compound & space group & case & functional & remark & result \\
\hline
Li2VNbO6 & P4mm & - & ML-HSE06 & - & electronic permittivity 3.77 \\
amblygonite (LiAl(PO4)F) & - & - & ML-r2SCAN & - & energy of formation -2.97 eV per atom \\
C13H13O5PCr & P-1 & - & ML-r2SCAN+rVV10 & - & mean electron mass 9.2 electron masses \\
(001) PaPt5Zn surface & P4/mmm, No. 123 & - & ML-r2SCAN & - & surface energy 1.47 J/m² \\
Sc3Zr2In & Pmc2_1, No. 26 & - & ML-r2SCAN & - & energy of formation -0.17 eV per atom \\
La12Sn2Se5O5 & Pm, No. 6 & - & ML-r2SCAN & - & bulk modulus 70 GPa \\
Sn & I4_1/amd, No. 141 & isolated Al solute atom & ML-r2SCAN & - & heat of solution from its element 0.38 eV \\
V3Rh/GaP(110) metal-semiconductor junction & - & - & ML-r2SCAN & - & interface energy 0.68 J/m² \\
Li2Mg2(SO4)3 & Pbcn, No. 60 & C atom occupying an O lattice site (CO) & ML-HSE06 & further charges may be stable & transition level above valence band (+1/0) 3.60 eV \\
Ca5Ag3/diamond(111) metal-semiconductor junction & - & - & ML-r2SCAN with HSE06 band edges & this method failed a lab check & electron barrier 4.05 eV \\
GaAlO3 & R3c, No. 161 & Ga-on-Al antisite (GaAl), in the growth that favours it most & ML-r2SCAN with HSE06 band edges & further charges may be stable & formation energy with Fermi level in mid gap 0.11 eV \\
(110) Mg3In2Sn2 surface & C2/m, No. 12 & - & ML-r2SCAN & - & adsorption energy of H by r2SCAN 0.02 eV \\
FeCoPt4 & P4/mmm, No. 123 & - & ML-r2SCAN & - & predicted band gap 0.00 eV \\
Dy2HfC2O & P-3m1, No. 164 & - & ML-r2SCAN & - & energy of formation -1.67 eV per atom \\
(4-3-11) CoGe2S2 surface & R-3, No. 148 & - & ML-r2SCAN+rVV10 & - & surface energy 0.95 J/m² \\
CdIn3AsSe4 & P1, No. 1 & - & ML-r2SCAN+rVV10 & without LO-TO splitting & top optical phonon 232 cm⁻¹ \\
CuZn(110)/diamond-structured C(110) stack & - & - & ML-r2SCAN+rVV10 with HSE06 band edges & - & electron barrier 4.18 eV \\
MoTc2P & C222_1, No. 20 & - & ML-r2SCAN & - & bulk modulus 282 GPa \\
(010) La4Lu2ZrN5 surface & P2_1/m, No. 11 & - & ML-r2SCAN+rVV10 & - & work function 2.58 eV \\
(310) K4AgF5 surface & I4/m, No. 87 & - & ML-r2SCAN & - & ionization potential 4.40 eV \\
RbAgPSeS2 & C2/m, No. 12 & - & ML-r2SCAN+rVV10 & - & mean electron mass 0.45 electron masses \\
K6AmCu2W6O25 & I4_1/a, No. 88 & migration of the O vacancy, ion charge: -2, path: the easiest & ML-r2SCAN on a learned potential's paths & - & migration barrier 0.76 eV \\
CuSr2CoN2 & P42/mnm & at 300 K & ML-r2SCAN & - & isotopically pure lattice thermal conductivity 14.1 W/(m K) \\
Li2TaHgO4 & Pm, No. 6 & - & ML-HSE06 with spin-orbit coupling & - & predicted band gap 3.00 eV \\